Estimated by a model fitted to DFT

At the estimated r2SCAN+rVV10 level, RuS2 (100)/SiSe2 (110) shows a work of separation of 0.7 J/m².

According to estimated r2SCAN+rVV10, t-HfO2 (001)/ZnCr2O4 (100) has a work of separation of 2.1 J/m².

According to estimated r2SCAN+rVV10, Pb (111)/YTaO4 (010) (remark: this method failed a lab check: a work of adhesion's change between two substrates) has a work of separation of 0.4 J/m².

At the estimated r2SCAN+rVV10 level, body-centered cubic W (100)/TaIrTe4 (001) shows a work of separation of 1.9 J/m².